Estimates for ideal, clean interfaces

compound, theory, remark, result
P21212 Pd7Se4(100) on P42/n Nb3Si(100), estimated r2SCAN+rVV10, -, work of separation (WoS) 4.2 J/m^2
Pb(001) on HfO2(001) (baddeleyite structure), estimated r2SCAN+rVV10, this method failed a lab check: a work of adhesion's change between two substrates, interfacial cleavage energy 0.53 J/m^2
Au(111) coating on BaO-terminated BaTiO3(001), estimated r2SCAN+rVV10, this method failed a lab check: a work of adhesion's change between two substrates, interfacial cleavage energy 0.76 J/m^2
P4/nmm SnO(001) on I41/a BaMoO4(001), estimated r2SCAN+rVV10, -, work of separation (WoS) 0.41 J/m^2
I4/mmm Gd2BiO2(001) on C2/m TiO(20-1), estimated r2SCAN+rVV10, -, work of separation (WoS) 2.46 J/m^2
F-43m InP(111)B on F-43m ZnTe(111)A, estimated r2SCAN+rVV10, -, work of separation (WoS) 1.97 J/m^2
P6422 TaSi2(10-10) on Fm-3m Pt(110), estimated r2SCAN+rVV10, -, work of separation (WoS) 5.57 J/m^2
C2/m CuAl(001) on P63mc InN(10-10), estimated r2SCAN+rVV10, this method failed a lab check: work of separation, work of separation (WoS) 2.28 J/m^2